Estimates for ideal, clean interfaces

Mo$_2$B(101) (I4/mcm)/Ir$_3$Si$_4$(100) (Pnma) junction by ML-predicted r²SCAN+rVV10 → interfacial work of separation 4.8 J/m2
Ti(10$\bar{1}$1) (P6$_3$/mmc)/SrCaSn(100) (Pnma) junction by ML-predicted r²SCAN+rVV10 (remark: this method failed a lab check: work of separation) → interfacial work of separation 1.46 J/m2
Ca(001) coating on Mo$_2$C(111) by ML-predicted r²SCAN+rVV10 (remark: this method has passed no lab check, and failed one on pairs that react) → interfacial work of separation 2.25 J/m2
Pa-3 CuS2(110) on P-3m1 Sc2C(0001) by ML-predicted r²SCAN+rVV10 → interfacial work of separation 4.63 J/m2
Pmc21 AlGaN2(100) [wurtzite (11-20)] on P63mc ZnO(10-10) by ML-predicted r²SCAN+rVV10 → interfacial work of separation 2.13 J/m2
TbHg(111) (Pm$\bar{3}$m)/TaB$_2$(0001) (P6/mmm) junction by ML-predicted r²SCAN+rVV10 → interfacial work of separation 3.78 J/m2
Sb(0001) (R$\bar{3}$m)/In(101) (I4/mmm) junction by ML-predicted r²SCAN+rVV10 → interfacial work of separation 0.52 J/m2
HfB$_2$(11$\bar{2}$0) (P6/mmm)/Bi$_4$Se$_3$(0001) (R$\bar{3}$m) junction by ML-predicted r²SCAN+rVV10 → interfacial work of separation 1.38 J/m2
FeAl$_3$Si$_2$(100) (Pbcn)/Cu$_2$ZnSiS$_4$(110) (Pmn2$_1$) junction by ML-predicted r²SCAN+rVV10 (remark: this method failed a lab check: work of separation) → interfacial work of separation 0.87 J/m2
Zr$_9$S$_2$(001) (I4$_1$/amd)/Mo$_3$Ge(100) (Pm$\bar{3}$n) junction by ML-predicted r²SCAN+rVV10 → interfacial work of separation 4.53 J/m2
Nb(110) (Im$\bar{3}$m)/CdSiAs$_2$(110) (I$\bar{4}$2d) junction by ML-predicted r²SCAN+rVV10 (remark: this method failed a lab check: work of separation) → interfacial work of separation 2.72 J/m2
Os(0001) (P6$_3$/mmc)/LaRh$_2$(111) (Fd$\bar{3}$m) junction by ML-predicted r²SCAN+rVV10 → interfacial work of separation 3.55 J/m2
Re(0001) on BN(110) (zinc blende structure) by ML-predicted r²SCAN+rVV10 (remark: this method failed its lab check) → interfacial work of separation 2.41 J/m2
Al(111) coating on B-terminated Mo$_2$B(001) by ML-predicted r²SCAN+rVV10 (remark: this method has passed no lab check, and failed one on pairs that react) → interfacial work of separation 3.18 J/m2
Pb(111) coating on Sn-terminated SrSnO$_3$(010) by ML-predicted r²SCAN+rVV10 (remark: this method failed a lab check: a work of adhesion's change between two substrates) → interfacial work of separation 0.94 J/m2
ZrB$_2$(11$\bar{2}$0) (P6/mmm)/NbRu(101) (P4/mmm) junction by ML-predicted r²SCAN+rVV10 → interfacial work of separation 4.57 J/m2
LaSn$_3$(110) (Pm$\bar{3}$m)/Ti$_2$Se(100) (Pnnm) junction by ML-predicted r²SCAN+rVV10 → interfacial work of separation 2.45 J/m2
Co$_2$AlSi$_2$(0001) (P$\bar{3}$m1)/Nb$_3$Te(110) (Pm$\bar{3}$n) junction by ML-predicted r²SCAN+rVV10 → interfacial work of separation 4.54 J/m2
TaSb$_2$(20$\bar{1}$) (C2/m)/NiAl(111) (Pm$\bar{3}$m) junction by ML-predicted r²SCAN+rVV10 → interfacial work of separation 2.07 J/m2
Nb$_3$Al$_2$C(100) (P4$_1$32)/ZnAl$_2$S$_4$(100) (Fd$\bar{3}$m) junction by ML-predicted r²SCAN+rVV10 (remark: this method failed a lab check: work of separation) → interfacial work of separation 2.1 J/m2
W$_2$B(211) (I4/mcm)/CuAu$_3$(100) (Pm$\bar{3}$m) junction by ML-predicted r²SCAN+rVV10 → interfacial work of separation 3.72 J/m2
FeGa$_3$(101) (P4$_2$/mnm)/YNiBi(110) (F$\bar{4}$3m) junction by ML-predicted r²SCAN+rVV10 → interfacial work of separation 2.27 J/m2
K$_2$PdCl$_6$(111) (Fm$\bar{3}$m)/Ac$_2$O$_3$(0001) (P$\bar{3}$m1) junction by ML-predicted r²SCAN+rVV10 → interfacial work of separation 1.86 J/m2
In(101) coating on YVO$_4$(110) by ML-predicted r²SCAN+rVV10 (remark: this method failed a lab check: a work of adhesion's change between two substrates) → interfacial work of separation 0.45 J/m2